ML estimates (not first-principles results)

Compound & Functional & Remark & Schottky barrier to the conduction band [eV] \\
\hline
ML InSe contacted by Ir (111) & ML-r2SCAN+rVV10 with HSE06 band edges & this method failed a lab check & 0.55 \\
ML PtTe$_{2}$ contacted by 1T-TaSe$_{2}$ & ML-r2SCAN+rVV10 with HSE06 band edges & this method failed a lab check & 0.79 \\
ML ZrNCl contacted by Ti$_{2}$CCl$_{2}$ & ML-r2SCAN+rVV10 with HSE06 band edges & this method failed a lab check & 0.27 \\
ML HfS$_{2}$ contacted by As (01$\bar{1}$2) & ML-r2SCAN+rVV10 with HSE06 band edges & this method failed a lab check & 0.25 \\
ML GeS contacted by In (101) & ML-r2SCAN+rVV10 with HSE06 band edges & this method failed a lab check & 0.81 \\
ML h-BN contacted by Ag (100) & ML-r2SCAN+rVV10 with HSE06 band edges & this method failed a lab check & 2.47 \\
ML MoSi$_{2}$N$_{4}$ contacted by Sn (100) & ML-r2SCAN+rVV10 with HSE06 band edges & this method failed a lab check & 0.44 \\
ML BiOBr contacted by Cu$_{3}$Au (111) & ML-r2SCAN+rVV10 with HSE06 band edges & this method failed a lab check & -0.33 \\
ML MoSSe (S side down) contacted by PdTe$_{2}$ & ML-r2SCAN+rVV10 with HSE06 band edges & this method failed a lab check & 0.49 \\
ML BiOCl contacted by 1T-TaS$_{2}$ & ML-r2SCAN+rVV10 with HSE06 band edges & this method failed a lab check & 0.62 \\
monolayer MoSSe (Se side down) on Zr(0001) & ML-r2SCAN+rVV10 with HSE06 band edges & this method failed a lab check & 0.74 \\
ML PbI$_{2}$ contacted by ZrTe$_{2}$ & ML-r2SCAN+rVV10 with HSE06 band edges & this method failed a lab check & 0.80 \\
ML ZrS$_{2}$ contacted by VTe$_{2}$ & ML-r2SCAN+rVV10 with HSE06 band edges & this method failed a lab check & 0.27 \\
ML MoSe$_{2}$ contacted by TiSe$_{2}$ & ML-r2SCAN+rVV10 with HSE06 band edges & this method failed a lab check & 1.54 \\
ML α-In$_{2}$Se$_{3}$ (tetrahedral In down) contacted by VS$_{2}$ & ML-r2SCAN+rVV10 with HSE06 band edges & this method failed a lab check & 1.28 \\
monolayer PtTe2 on Pb(111) & ML-r2SCAN+rVV10 with HSE06 band edges & this method failed a lab check & 0.62 \\
ML PbI$_{2}$ contacted by Os (10$\bar{1}$0) & ML-r2SCAN+rVV10 with HSE06 band edges & this method failed a lab check & 0.22 \\
ML InSe contacted by NiAl (110) & ML-r2SCAN+rVV10 with HSE06 band edges & this method failed a lab check & 0.49 \\
ML WSSe (Se side down) contacted by Zr (10$\bar{1}$0) & ML-r2SCAN+rVV10 with HSE06 band edges & this method failed a lab check & 0.76 \\
ML Bi$_{2}$Se$_{3}$ contacted by Ru (0001) & ML-r2SCAN+rVV10 with HSE06 band edges & this method failed a lab check & -0.78 \\
ML SnSe contacted by PtTe$_{2}$ & ML-r2SCAN+rVV10 with HSE06 band edges & this method failed a lab check & 0.93 \\
ML SnS contacted by Nb$_{2}$CS$_{2}$ & ML-r2SCAN+rVV10 with HSE06 band edges & this method failed a lab check & 1.90 \\
ML PdSe$_{2}$ contacted by VS$_{2}$ & ML-r2SCAN+rVV10 with HSE06 band edges & this method failed a lab check & 1.64 \\
ML BiOBr contacted by 1T-TaS$_{2}$ & ML-r2SCAN+rVV10 with HSE06 band edges & this method failed a lab check & 0.42 \\
ML BiOBr contacted by Ni (111) & ML-r2SCAN+rVV10 with HSE06 band edges & this method failed a lab check & -0.49 \\
ML InSe contacted by Mo (111) & ML-r2SCAN+rVV10 with HSE06 band edges & this method failed a lab check & 1.00 \\
monolayer antimonene on Cu(100) & ML-r2SCAN+rVV10 with HSE06 band edges & this method failed a lab check & 0.74 \\
ML SnO contacted by NbC (100) & ML-r2SCAN+rVV10 with HSE06 band edges & this method failed a lab check & 1.34 \\
ML α-In$_{2}$Se$_{3}$ (octahedral In down) contacted by PtTe & ML-r2SCAN+rVV10 with HSE06 band edges & this method failed a lab check & -0.22 \\
ML ZrNCl contacted by WSi$_{2}$ (110) & ML-r2SCAN+rVV10 with HSE06 band edges & this method failed a lab check & 0.14 \\
ML TiS$_{3}$ contacted by Ru (0001) & ML-r2SCAN+rVV10 with HSE06 band edges & this method failed a lab check & 0.09 \\
ML ZrSe$_{3}$ contacted by TaS$_{2}$ & ML-r2SCAN+rVV10 with HSE06 band edges & this method failed a lab check & 1.10 \\